Estimated by a model fitted to DFT

formula, symmetry, case, method, result
4H-SiC, "P6_3mc, hexagonal", pair made of a Te atom occupying a C lattice site and a vacant C site (TeC–VC), surrogate HSE06, binding energy (positive if they attract) (between neutral defects) 3.15 eV
monoclinic HfO2, P21/c, Ca on Hf's site next to I on O's site, ML-estimated HSE06, binding energy (positive if they attract) (Ca_Hf(0) + I_O(+1) → Ca_Hf–I_O(+1)) 2.3 eV
Si, -, pair made of a B substitutional and a S substitutional (BSi–SSi), ML-estimated HSE06, binding energy (positive if they attract) (Fermi level at the valence band's top) 0.8 eV
beta-Ga2O3, "C2/m, monoclinic", pair made of a vacant Ga site and Na in an interstitial position (Va(Ga)–Na(i)), surrogate HSE06, binding energy (positive if they attract) (v_Ga(0) + Na_i(+1) → v_Ga–Na_i(+1)) 1.37 eV